# ML estimates (not simulated directly)

Calculations on C6H16I2N2Ni (C2/c) with ML-r2SCAN+rVV10 yield a hole eff. mass of 8.8 mₑ. With ML-r²SCAN, we obtain for TiCa2O4 (Pbca) a low-frequency dielectric constant of 59.5. Calculations on the Ga0.875Al0.125Sb–Al0.5Ga0.5As0.125Sb0.875 heterointerface (substrate: GaSb(001)) with ML-HSE06 with spin–orbit coupling (remark: this method failed a lab check) yield a ΔEc (second layer relative to the first layer) of 0.24 eV. Calculations on zirconium on the scandium site in ordered Sc0.5Al0.5N (Pmc2_1) (defect formation energy minimized over growth conditions) with ML-r2SCAN with HSE06 band edges (remark: further charges may be stable) yield a midgap formation energy of -0.29 eV.